Machine-learning estimates, not calculations

rhombohedral LaCuO2(01-12) grown on B1 NaI(100) was studied in ML-predicted r2SCAN+rVV10, where its work of separation per unit area equals 0.43 J m⁻².
Within ML-predicted r2SCAN+rVV10, monoclinic CuAl(10-1) grown on tetragonal Pd4Se(100) is found to have a work of separation per unit area of 4.21 J m⁻².
tetragonal NbAs(103) grown on orthorhombic Ni3B(011) was studied in ML-predicted r2SCAN+rVV10, where its work of separation per unit area equals 3.05 J m⁻².
Within ML-predicted r2SCAN+rVV10, Nb2C(01−12) covered by W(110) (remark: this method has passed no lab check, and failed one on pairs that react) is found to have an interface separation energy of 4.2 J m⁻².
Within ML-predicted r2SCAN+rVV10, monoclinic Pt5Se4(001) grown on rhombohedral KLaTe2(10-14) (remark: this method failed a lab check: work of separation) is found to have a work of separation per unit area of 0.84 J m⁻².
cubic CoGa(110) grown on rhombohedral Pt2Te3(0001) was studied in ML-predicted r2SCAN+rVV10, where its work of separation per unit area equals 0.99 J m⁻².
cubic TiW(110) [bcc (110)] grown on tetragonal FeF2(110) was studied in ML-predicted r2SCAN+rVV10 (remark: this method failed a lab check: work of separation), where its work of separation per unit area equals 2.12 J m⁻².
MAX-phase Zr2InN(0001) grown on hexagonal perovskite Ba5Ta4O15(0001) was studied in ML-predicted r2SCAN+rVV10 (remark: this method failed a lab check: work of separation), where its work of separation per unit area equals 0.75 J m⁻².
Within ML-predicted r2SCAN+rVV10, Pm-3m CoAl(111) on Fm-3m Pb(111) is found to have a work of separation per unit area of 2.69 J m⁻².
tetragonal PtS(112) grown on rhombohedral RbTbSe2(11-20) was studied in ML-predicted r2SCAN+rVV10, where its work of separation per unit area equals 0.97 J m⁻².
Within ML-predicted r2SCAN+rVV10, cubic Pd3Sn(111) grown on hexagonal Co(0001) is found to have a work of separation per unit area of 3.17 J m⁻².
L12 CuAu3(111) grown on TaN(10-10) (P-6m2) was studied in ML-predicted r2SCAN+rVV10, where its work of separation per unit area equals 1.24 J m⁻².
cubic ScB12(111) grown on tetragonal TiGa3(001) was studied in ML-predicted r2SCAN+rVV10, where its work of separation per unit area equals 4.69 J m⁻².
hexagonal Pt2B(0001) grown on ferroelectric orthorhombic HfO2(110) was studied in ML-predicted r2SCAN+rVV10 (remark: this method failed a lab check: work of separation), where its work of separation per unit area equals 1.59 J m⁻².
cubic LaTe(100) grown on trigonal Ti3O(0001) was studied in ML-predicted r2SCAN+rVV10, where its work of separation per unit area equals 1.83 J m⁻².
cubic SrPd2(110) grown on tetragonal Cu2WS4(001) was studied in ML-predicted r2SCAN+rVV10 (remark: this method failed a lab check: work of separation), where its work of separation per unit area equals 1.31 J m⁻².
Within ML-predicted r2SCAN+rVV10, polar orthorhombic hafnia-type ZrO2(100) covered by Ti(0001) (remark: this method failed a lab check: a work of adhesion's change between two substrates) is found to have an interface separation energy of 3.17 J m⁻².
Within ML-predicted r2SCAN+rVV10, R-3m B13C2(0001) on I4/mcm Pt3Ge(101) is found to have a work of separation per unit area of 4.12 J m⁻².
Fm-3m DyH2(111) on R-3m Ba3V2O8(0001) was studied in ML-predicted r2SCAN+rVV10 (remark: this method failed a lab check: work of separation), where its work of separation per unit area equals 0.41 J m⁻².
R-3m Sb(01-15) on Pm-3m TmAu(111) was studied in ML-predicted r2SCAN+rVV10, where its work of separation per unit area equals 1.99 J m⁻².
Fm-3m Ba2MgWO6(100) on R-3m NaLuS2(10-14) was studied in ML-predicted r2SCAN+rVV10, where its work of separation per unit area equals 1.48 J m⁻².
cubic LaMg2(111) grown on orthorhombic BaCO3(001) was studied in ML-predicted r2SCAN+rVV10 (remark: this method failed a lab check: work of separation), where its work of separation per unit area equals 0.87 J m⁻².
Within ML-predicted r2SCAN+rVV10, P-3m1 TiTe2(0001) on R-3m TlSbTe2(10-14) (remark: this method failed a lab check: work of separation) is found to have a work of separation per unit area of 0.32 J m⁻².
P63/mmc Cd(10-10) on Fm-3m LaTe(100) was studied in ML-predicted r2SCAN+rVV10, where its work of separation per unit area equals 1.03 J m⁻².
MAX-phase Zr2InN(0001) grown on rhombohedral Ba2BiSbO6(11-20) was studied in ML-predicted r2SCAN+rVV10 (remark: this method failed a lab check: work of separation), where its work of separation per unit area equals 3.84 J m⁻².
tetragonal Nb3Si(100) grown on tetragonal ZrO2(001) was studied in ML-predicted r2SCAN+rVV10 (remark: this method failed a lab check: work of separation), where its work of separation per unit area equals 2.28 J m⁻².
Within ML-predicted r2SCAN+rVV10, tetragonal NbAs(101) grown on AuCu3-type TmIn3(111) is found to have a work of separation per unit area of 2.02 J m⁻².
Within ML-predicted r2SCAN+rVV10, rhombohedral Bi(0001) grown on tetragonal CoGa3(111) is found to have a work of separation per unit area of 0.82 J m⁻².
Within ML-predicted r2SCAN+rVV10, cubic ZrRh3(110) grown on cubic Cu3Au(100) is found to have a work of separation per unit area of 3.63 J m⁻².
cubic Rb2O(111) grown on tetragonal TlSe(100) was studied in ML-predicted r2SCAN+rVV10, where its work of separation per unit area equals 0.45 J m⁻².
Within ML-predicted r2SCAN+rVV10, N-terminated ε-TaN-type TaN(11−21) covered by Ta(110) (remark: this method has passed no lab check, and failed one on pairs that react) is found to have an interface separation energy of 4.57 J m⁻².
Within ML-predicted r2SCAN+rVV10, body-centered tetragonal In(101) grown on hexagonal YCu5(10-10) is found to have a work of separation per unit area of 2.13 J m⁻².